# Machine-learning estimates for real and hypothetical materials

formula  functional  remark  W_sep [J/m^2]
VPt3 in bilayer form  ML-r²SCAN+rVV10  this method failed a lab check  0.442